Estimated by a model fitted to DFT

| Compound | Method | Remark | Work of separation (WoS) [J m⁻²] |
|---|---|---|---|
| RbH(100)/ZnIn2Se4(100) | surrogate r2SCAN+rVV10 | - | 0.23 |
| TbAs(100)/TiS2(0001) | surrogate r2SCAN+rVV10 | this method failed a lab check: work of separation | 0.83 |